Surrogate-model predictions

According to ML-r2SCAN+rVV10, Ni(111) (Fm-3m) on an In<sub>2</sub>Si<sub>2</sub>O<sub>7</sub>(110) (C2/m) substrate (remark: this method failed a lab check: work of separation) has an interface separation energy of 1.53 J/m^2. According to ML-r2SCAN+rVV10, Cmc21 Si2N2O(010) on R-3c NaNO3(0001) has an interface separation energy of 1.31 J/m^2. According to ML-r2SCAN+rVV10, RuGa<sub>2</sub>(111) (Fddd) on an YNiBi(110) (F-43m) substrate has an interface separation energy of 1.89 J/m^2. At the ML-r2SCAN+rVV10 level, Ag<sub>2</sub>ZnSnS<sub>4</sub>(001) (I-42m) on a SrTiO<sub>3</sub>(100) (Pm-3m) substrate shows an interface separation energy of 0.84 J/m^2. At the ML-r2SCAN+rVV10 level, Pd<sub>4</sub>Se(110) (P-42<sub>1</sub>c) on a Co(100) (Fm-3m) substrate shows an interface separation energy of 3.48 J/m^2. According to ML-r2SCAN+rVV10, Pd(001) on Li-ended LiAlO2(101) (γ-LiAlO2 structure) (remark: this method failed a lab check: a work of adhesion's change between two substrates) has a work of interfacial separation per unit area of 0.85 J/m^2. At the ML-r2SCAN+rVV10 level, I4/m Ti5Te4(110) on I4/mmm NbGa3(101) shows an interface separation energy of 1.34 J/m^2. According to ML-r2SCAN+rVV10, I-43d Bi4Ge3O12(100) on I23 Bi12GeO20(100) has an interface separation energy of 1.04 J/m^2. According to ML-r2SCAN+rVV10, Pnma LaCrO3(110) on Pnnm FeP2(010) has an interface separation energy of 1.84 J/m^2. According to ML-r2SCAN+rVV10, YB<sub>4</sub>(001) (P4/mbm) on a CaTe(100) (Fm-3m) substrate (remark: this method failed a lab check: work of separation) has an interface separation energy of 1.32 J/m^2. At the ML-r2SCAN+rVV10 level, Hf<sub>2</sub>Ge(101) (I4/mcm) on a Ta<sub>2</sub>C(0001) (P-3m1) substrate shows an interface separation energy of 4.13 J/m^2. At the ML-r2SCAN+rVV10 level, Fm-3m Pb(110) on P6322 BaAl2O4(0001) (remark: this method failed a lab check: work of separation) shows an interface separation energy of 0.6 J/m^2. At the ML-r2SCAN+rVV10 level, the interface between Ti(0001) and B-type pentoxide-type Nb<sub>2</sub>O<sub>5</sub>(110) (remark: this method failed a lab check: a work of adhesion's change between two substrates) shows a work of interfacial separation per unit area of 3.85 J/m^2. At the ML-r2SCAN+rVV10 level, LaGa<sub>2</sub>(0001) (P6/mmm) on an Ag(111) (Fm-3m) substrate shows an interface separation energy of 2.03 J/m^2. According to ML-r2SCAN+rVV10, I41/amd Mo2N(001) on Fm-3m CaSe(100) (remark: this method failed a lab check: work of separation) has an interface separation energy of 1.15 J/m^2. At the ML-r2SCAN+rVV10 level, AgAuF<sub>4</sub>(100) (I4/mcm) on a SrTiO<sub>3</sub>(100) (Pm-3m) substrate shows an interface separation energy of 1.04 J/m^2. According to ML-r2SCAN+rVV10, P63/mcm Zr5Ge3(10-10) on Cmc21 Bi2SiO5(100) (remark: this method failed a lab check: work of separation) has an interface separation energy of 4.16 J/m^2. At the ML-r2SCAN+rVV10 level, LaS(100) (Fm-3m) on a CdSe(10-10) (P6<sub>3</sub>mc) substrate (remark: this method failed a lab check: work of separation) shows an interface separation energy of 0.9 J/m^2. At the ML-r2SCAN+rVV10 level, Pd<sub>7</sub>Se<sub>4</sub>(010) (P2<sub>1</sub>2<sub>1</sub>2) on a Ti<sub>3</sub>InN(110) (Pm-3m) substrate shows an interface separation energy of 4.24 J/m^2. According to ML-r2SCAN+rVV10, Pm-3m LaPd3(111) on Fm-3m SrS(100) (remark: this method failed a lab check: work of separation) has an interface separation energy of 0.94 J/m^2. At the ML-r2SCAN+rVV10 level, Pm-3m PdCu3(100) on I41/a CaWO4(001) (remark: this method failed a lab check: work of separation) shows an interface separation energy of 0.86 J/m^2. At the ML-r2SCAN+rVV10 level, YbSi<sub>2</sub>(11-20) (P6/mmm) on a Hf<sub>2</sub>Te(100) (C2/m) substrate shows an interface separation energy of 1.56 J/m^2. According to ML-r2SCAN+rVV10, Sn(100) on Si2N2O(010) (sinoite structure) (remark: this method failed its lab check) has a work of interfacial separation per unit area of 1.12 J/m^2. According to ML-r2SCAN+rVV10, Ir(110) (Fm-3m) on a TmIn<sub>3</sub>(111) (Pm-3m) substrate has an interface separation energy of 3.89 J/m^2.